Formula, Symmetry, Functional, ε2^inter(0.5 eV)
Ti2Rh3In2, Cccm, ML-DFT-r2SCAN, 42.2